Estimated by a model fitted to DFT

Ga (010)/Ti-terminated aluminium diboride-structured TiB2 (0001) interface by surrogate r2SCAN+rVV10 (remark: this method has passed no lab check, and failed one on pairs that react) => ideal work of separation 4.01 J/m²
Cmcm CaTi2O4(021) on I41/amd YVO4(100) by surrogate r2SCAN+rVV10 (remark: this method failed a lab check: work of separation) => ideal work of separation 2.19 J/m²
Cu3Au (111)/β-YF3-structured YF3 (010) interface by surrogate r2SCAN+rVV10 (remark: this method failed a lab check: a work of adhesion's change between two substrates) => ideal work of separation 0.38 J/m²
I4/mmm In (110)/P43212 Y2Ge2O7 (001) by surrogate r2SCAN+rVV10 (remark: this method failed a lab check: work of separation) => ideal work of separation 0.73 J/m²
Fm-3m TiN (100)/Pnnm CaCl2 (010) by surrogate r2SCAN+rVV10 (remark: this method failed a lab check: work of separation) => ideal work of separation 0.34 J/m²
Pm-3m ScRh3 (111)/P6/mmm La10Si8O3 (10-10) by surrogate r2SCAN+rVV10 => ideal work of separation 3.28 J/m²
I41/amd TiO2 (112)/P-31m CaSb2O6 (10-12) by surrogate r2SCAN+rVV10 => ideal work of separation 1.31 J/m²
Fd-3m Bi2Ru2O7 (111)/Pm-3m MgAg (111) by surrogate r2SCAN+rVV10 => ideal work of separation 2.61 J/m²
P63/mmc Ti(10-11) on P63/mmc Lu(10-11) by surrogate r2SCAN+rVV10 => ideal work of separation 3.14 J/m²
Fd-3m Fe3O4 (100)/Cmcm NiB (110) by surrogate r2SCAN+rVV10 => ideal work of separation 2.14 J/m²
P2/c InNbO4(110) on I41/amd TiO2(101) by surrogate r2SCAN+rVV10 => ideal work of separation 1.26 J/m²
Pm-3m TiIr3 (110)/F-43m AlSb (110) by surrogate r2SCAN+rVV10 (remark: this method failed a lab check: work of separation) => ideal work of separation 3.12 J/m²
Fd-3m Bi2Ru2O7 (111)/Pm-3n Mo3Ga (111) by surrogate r2SCAN+rVV10 => ideal work of separation 3.37 J/m²
P6222 NbGe2 (10-10)/I4/mcm Nb5Si3 (110) by surrogate r2SCAN+rVV10 => ideal work of separation 4.09 J/m²
Fd-3m Si (111)/Pm-3m CsHgF3 (100) by surrogate r2SCAN+rVV10 => ideal work of separation 2.89 J/m²
Fm-3m TaN(100) on I-4 ZnGa2Se4(001) by surrogate r2SCAN+rVV10 (remark: this method failed a lab check: work of separation) => ideal work of separation 1.49 J/m²
Cmcm Pd3Te2(010) on Immm LiC(011) by surrogate r2SCAN+rVV10 (remark: this method failed a lab check: work of separation) => ideal work of separation 0.94 J/m²
Fm-3m Pt(111) on Pm-3m LaB6(111) by surrogate r2SCAN+rVV10 => ideal work of separation 3.44 J/m²
I4/mcm Ni2B(101) on I4/mmm Pt2Si(101) by surrogate r2SCAN+rVV10 => ideal work of separation 3.18 J/m²
P63/mmc Ta4AlC3 (0001)/Fm-3m AcH2 (110) by surrogate r2SCAN+rVV10 => ideal work of separation 1.45 J/m²
P4/mmm NbIr (110)/Pm-3m NiAl (110) by surrogate r2SCAN+rVV10 => ideal work of separation 4.36 J/m²
Ca (111)/scheelite-structured CaWO4 (001) interface by surrogate r2SCAN+rVV10 (remark: this method failed a lab check: a work of adhesion's change between two substrates) => ideal work of separation 1.27 J/m²
P42/nmc Nb4O5 (100)/Fm-3m Co2MnAl (110) by surrogate r2SCAN+rVV10 => ideal work of separation 3.37 J/m²
P63/mmc Dy (10-11)/Fm-3m CoSi2 (111) by surrogate r2SCAN+rVV10 => ideal work of separation 3.61 J/m²